Estimated by a model fitted to DFT

crystal; space group; case; functional; remark; result
rhombohedral LaAlO3; R-3c; Mn on La's site next to interstitial C; ML-predicted hybrid DFT (HSE06); shallow levels aren't counted; transition level (+4/+3) above Ev 1.29 eV
monoclinic HfO2; P21/c; C on O's site next to interstitial Be; ML-predicted hybrid DFT (HSE06); -; pairing energy for (C_O-Be_i)^{••••••} from C_O^{••••} + Be_i^{••} (> 0 is attractive) -1.19 eV
GaN (gallium nitride); -; Ba dopant on a Ga site next to the Cu interstitial; ML-predicted hybrid DFT (HSE06); -; pairing energy for Fermi energy at the valence band edge (> 0 is attractive) 0.04 eV
alpha-Al2O3; R-3c; C on Al's site next to Sr on Al's site; ML-estimated hybrid DFT (HSE06); shallow levels aren't counted; transition level (-3/-4) above Ev 6.71 eV
4H-SiC; -; Ge dopant on a C site next to the vanadium interstitial; ML-predicted hybrid DFT (HSE06); -; pairing energy for (Ge_C-vanadium_i)^{••} from Ge_C^{×} + vanadium_i^{••} (> 0 is attractive) 0.5 eV
diamond cubic Si; Fd-3m; interstitial Cu next to interstitial O; surrogate hybrid DFT (HSE06); -; pairing energy for (Cu_i-O_i)^{×} from Cu_i^{×} + O_i^{×} (> 0 is attractive) 0.24 eV
AlAs (aluminum arsenide); -; Mo_i migration, q=+2; ML-estimated DFT (r2SCAN); -; migration barrier 1.36 eV
A-La2O3; -; Be interstitial next to a La self-interstitial; ML-estimated hybrid DFT (HSE06); shallow levels aren't counted; transition level (+1/-1) above Ev 4.89 eV